At the ML-DFT (r2SCAN) level, a neutral Mg vacancy in LaMgSi (Pnma) (Mg-rich) shows a defect formation energy of 0.9 eV. According to ML-DFT (r2SCAN), the (001) surface of ZrO2 (P21/c) (from the bulk band edges) has an ionization potential of 7.6 eV. According to ML-r2SCAN+rVV10, MnZn15Te18W (C2, monoclinic) has an energy of formation of -0.4 eV per atom. According to ML-r2SCAN+rVV10 with HSE06 band edges, a Ba3P2O8(0001) [R-3m]/Ba2CaWO6(101) [I4/m] stack has a valence offset (film less substrate) of -1.0 eV.